{"compound": "TiAl-terminated antiperovskite-structured Ti3AlN(001) covered by Tl(0001)", "method": "ML-r2SCAN+rVV10", "remark": "this method failed a lab check", "work of separation (WoS) [J/m^2]": 1.5}
{"compound": "Co-terminated FeSi-structured CoSi(111) covered by Ga(010)", "method": "ML-r2SCAN+rVV10", "remark": "this method failed a lab check", "work of separation (WoS) [J/m^2]": 2.5}
{"compound": "fluorite-structured CdF2(111) covered by V(110)", "method": "ML-r2SCAN+rVV10", "remark": "this method failed a lab check", "work of separation (WoS) [J/m^2]": 2.2}
{"compound": "Al-terminated 211 MAX-structured Ti2AlN(0001) covered by Nb(110)", "method": "ML-r2SCAN+rVV10", "remark": "this method failed a lab check", "work of separation (WoS) [J/m^2]": 3.9}
{"compound": "Ta-terminated TaN(0001) (tungsten carbide type) covered by Ce(111)", "method": "ML-r2SCAN+rVV10", "remark": "this method failed a lab check", "work of separation (WoS) [J/m^2]": 3.7}
{"compound": "TiN(001) on Nb-ended NbB2(0001) (aluminium diboride structure)", "method": "ML-r2SCAN+rVV10", "remark": "this method failed a lab check", "work of separation (WoS) [J/m^2]": 3.1}
{"compound": "B-terminated aluminium diboride-structured AlB2(0001) covered by Cu(111)", "method": "ML-r2SCAN+rVV10", "remark": "this method failed a lab check", "work of separation (WoS) [J/m^2]": 3.3}
{"compound": "rock salt-structured MgO(001) covered by Bi(0001)", "method": "ML-r2SCAN+rVV10", "remark": "this method failed a lab check", "work of separation (WoS) [J/m^2]": 0.3}
{"compound": "rutile-structured MgF2(101) covered by AgMg(110)", "method": "ML-r2SCAN+rVV10", "remark": "this method failed a lab check", "work of separation (WoS) [J/m^2]": 0.7}
{"compound": "rock salt-structured TiN(001) covered by Bi(0001)", "method": "ML-r2SCAN+rVV10", "remark": "this method failed a lab check", "work of separation (WoS) [J/m^2]": 0.7}
{"compound": "anti-rutile-structured Ti2N(110) covered by Pd(111)", "method": "ML-r2SCAN+rVV10", "remark": "this method failed a lab check", "work of separation (WoS) [J/m^2]": 4.4}
{"compound": "anti-rutile-structured Ti2N(101) covered by In(101)", "method": "ML-r2SCAN+rVV10", "remark": "this method failed a lab check", "work of separation (WoS) [J/m^2]": 2.3}
{"compound": "CuAl2-structured Ta2Si(101) covered by Pt(111)", "method": "ML-r2SCAN+rVV10", "remark": "this method failed a lab check", "work of separation (WoS) [J/m^2]": 5.3}
{"compound": "ζ-Fe2N-structured Mo2C(111) covered by Na(110)", "method": "ML-r2SCAN+rVV10", "remark": "this method failed a lab check", "work of separation (WoS) [J/m^2]": 1.4}
{"compound": "rock salt-structured NaCl(001) covered by Ni(001)", "method": "ML-r2SCAN+rVV10", "remark": "this method failed a lab check", "work of separation (WoS) [J/m^2]": 0.5}
{"compound": "scheelite-structured CaWO4(001) covered by Al(001)", "method": "ML-r2SCAN+rVV10", "remark": "this method failed a lab check", "work of separation (WoS) [J/m^2]": 0.6}
{"compound": "Ga2O3(01−12) (corundum type) covered by TiAl(101)", "method": "ML-r2SCAN+rVV10", "remark": "this method failed a lab check", "work of separation (WoS) [J/m^2]": 2.5}
{"compound": "Si-terminated 312 MAX-structured Ti3SiC2(0001) covered by Pt(111)", "method": "ML-r2SCAN+rVV10", "remark": "this method failed a lab check", "work of separation (WoS) [J/m^2]": 4.6}
{"compound": "Co2Si-structured Ni2Si(210) covered by Mo(110)", "method": "ML-r2SCAN+rVV10", "remark": "this method failed a lab check", "work of separation (WoS) [J/m^2]": 4.6}
{"compound": "Bi(0001) on LiTaO3(10−10) (lithium niobate structure)", "method": "ML-r2SCAN+rVV10", "remark": "this method failed a lab check", "work of separation (WoS) [J/m^2]": 0.3}
{"compound": "Ni(001) on BaSO4(001) (baryte structure)", "method": "ML-r2SCAN+rVV10", "remark": "this method failed a lab check", "work of separation (WoS) [J/m^2]": 0.6}
{"compound": "RuAl(110) on Ni2B(101) (CuAl2 structure)", "method": "ML-r2SCAN+rVV10", "remark": "this method failed a lab check", "work of separation (WoS) [J/m^2]": 4.4}
{"compound": "lithium niobate-structured LiTaO3(10−10) covered by Ca(111)", "method": "ML-r2SCAN+rVV10", "remark": "this method failed a lab check", "work of separation (WoS) [J/m^2]": 1.6}
{"compound": "β-NaFeO2-structured MgSiN2(100) covered by Au(111)", "method": "ML-r2SCAN+rVV10", "remark": "this method failed a lab check", "work of separation (WoS) [J/m^2]": 1.5}
{"compound": "Ru-terminated caesium chloride-structured RuSi(111) covered by Cd(0001)", "method": "ML-r2SCAN+rVV10", "remark": "this method failed a lab check", "work of separation (WoS) [J/m^2]": 1.9}
{"compound": "SiO2(111) (α-cristobalite type) covered by Cu3Au(111)", "method": "ML-r2SCAN+rVV10", "remark": "this method failed a lab check", "work of separation (WoS) [J/m^2]": 0.6}
{"compound": "ζ-Fe2N-structured Mo2C(111) covered by Cu(111)", "method": "ML-r2SCAN+rVV10", "remark": "this method failed a lab check", "work of separation (WoS) [J/m^2]": 3.1}
{"compound": "fluorite-structured CoSi2(110) covered by Zn(0001)", "method": "ML-r2SCAN+rVV10", "remark": "this method failed a lab check", "work of separation (WoS) [J/m^2]": 2.0}
{"compound": "Y-terminated aluminium diboride-structured YB2(0001) covered by Rh(111)", "method": "ML-r2SCAN+rVV10", "remark": "this method failed a lab check", "work of separation (WoS) [J/m^2]": 4.6}
{"compound": "CuAl2-structured W2B(101) covered by Zn(0001)", "method": "ML-r2SCAN+rVV10", "remark": "this method failed a lab check", "work of separation (WoS) [J/m^2]": 3.2}
{"compound": "Ru(0001) on CaO(001) (rock salt structure)", "method": "ML-r2SCAN+rVV10", "remark": "this method failed a lab check", "work of separation (WoS) [J/m^2]": 1.0}
{"compound": "rhombohedral MoB2-structured MoB2(10−14) covered by Ti(0001)", "method": "ML-r2SCAN+rVV10", "remark": "this method failed a lab check", "work of separation (WoS) [J/m^2]": 5.2}